Estimated by a model fitted to DFT

film of orthorhombic NiGe (001) on tetragonal Sn (110); surrogate r²SCAN+rVV10; work of separation 1.7 J/m²
film of cubic Rb2PtCl6 (111) on hexagonal Al5C3N (0001); surrogate r²SCAN+rVV10; work of separation 0.6 J/m²
Al3Sc (111) on top of brookite-type TiO2 (001); surrogate r²SCAN+rVV10 (remark: this method failed a lab check: a work of adhesion's change between two substrates); work of separation 1.6 J/m²
film of cubic FeRh (100) on tetragonal K2HgO2 (001); surrogate r²SCAN+rVV10 (remark: this method failed a lab check: work of separation); work of separation 0.5 J/m²
film of hexagonal TaSi2 (0001) on cubic ZnSe (111)B; surrogate r²SCAN+rVV10 (remark: this method failed a lab check: work of separation); work of separation 1.3 J/m²
film of B1 MgO (100) on wurtz-stannite AgCd2GaS4 (100); surrogate r²SCAN+rVV10; work of separation 0.5 J/m²
film of cubic ScSe (100) on bixbyite Ho2O3 (100); surrogate r²SCAN+rVV10 (remark: this method failed a lab check: work of separation); work of separation 1 J/m²
film of orthorhombic PdSi (011) on oP10-CrB4 (100); surrogate r²SCAN+rVV10; work of separation 3.9 J/m²
film of orthorhombic Ag5SbS4 (010) on rhombohedral TlBiS2 (01-12); surrogate r²SCAN+rVV10; work of separation 0.6 J/m²
film of delafossite PtCoO2 (0001) on cubic YbHg (110); surrogate r²SCAN+rVV10; work of separation 4.4 J/m²
film of ζ-Fe2N-type V2C (010) on trigonal Ni2In3 (01-11); surrogate r²SCAN+rVV10; work of separation 2.9 J/m²
film of body-centered cubic Ra (110) on rhombohedral NaN3 (11-20); surrogate r²SCAN+rVV10 (remark: this method failed a lab check: work of separation); work of separation 0.5 J/m²
P63/mmc PtSn(10-11) on P-6m2 TaN(10-10); surrogate r²SCAN+rVV10; work of separation 1.4 J/m²
film of body-centered cubic V (110) on fcc Cu (110); surrogate r²SCAN+rVV10; work of separation 4.1 J/m²
film of trigonal Sc2C (10-10) on palmierite-type Sr3V2O8 (0001); surrogate r²SCAN+rVV10 (remark: this method failed a lab check: work of separation); work of separation 1.6 J/m²
film of cubic TiRu (111) on rhombohedral Bi (0001); surrogate r²SCAN+rVV10; work of separation 2.5 J/m²
Pd (001) on top of BaWO4 (101); surrogate r²SCAN+rVV10 (remark: this method failed a lab check: a work of adhesion's change between two substrates); work of separation 0.7 J/m²
Fm-3m Co2FeAl(111) on P6222 TaGe2(10-10); surrogate r²SCAN+rVV10; work of separation 4 J/m²
film of cubic RhSi (111) on rhombohedral MoS2 (0001); surrogate r²SCAN+rVV10 (remark: this method failed a lab check: work of separation); work of separation 1.3 J/m²
film of B35 CoSn (20-21) on tetragonal TiAl (101); surrogate r²SCAN+rVV10; work of separation 3.1 J/m²
P6/mmm YSi2(10-11) on P-43m Cu3NbSe4(110); surrogate r²SCAN+rVV10 (remark: this method failed a lab check: work of separation); work of separation 0.9 J/m²
film of CrB-type TaB (010) on hexagonal Ti2AlC (0001); surrogate r²SCAN+rVV10; work of separation 5.4 J/m²
film of hexagonal Zr (10-11) on cubic NaCl (110); surrogate r²SCAN+rVV10 (remark: this method failed a lab check: work of separation); work of separation 0.8 J/m²
CuZn (110) on top of graphite-type C (0001); surrogate r²SCAN+rVV10 (remark: this method failed its lab check); work of separation 0.4 J/m²
film of CuAu-I-type MnPt (101) on hexagonal NbAu2 (10-10); surrogate r²SCAN+rVV10; work of separation 3.9 J/m²
Pb(111) on TiO2(100) (rutile structure); surrogate r²SCAN+rVV10 (remark: this method failed a lab check: a work of adhesion's change between two substrates); work of separation 0.5 J/m²
R-3m PtCoO2(0001) on Pnma SrZnO2(001); surrogate r²SCAN+rVV10 (remark: this method failed a lab check: work of separation); work of separation 2.7 J/m²
film of A15 W (100) on hexagonal YB2 (10-11); surrogate r²SCAN+rVV10; work of separation 4.3 J/m²
film of tetragonal Ta3B2 (110) on orthorhombic Ag3Sn (001); surrogate r²SCAN+rVV10; work of separation 3 J/m²
film of hexagonal Sc5Si3 (0001) on rhombohedral As (0001); surrogate r²SCAN+rVV10; work of separation 2.2 J/m²
R-3m PtTe(0001) on P-421m BaS3(001); surrogate r²SCAN+rVV10 (remark: this method failed a lab check: work of separation); work of separation 0.3 J/m²
film of orthorhombic Sb2Se3 (101) on cubic CaS (100); surrogate r²SCAN+rVV10; work of separation 0.3 J/m²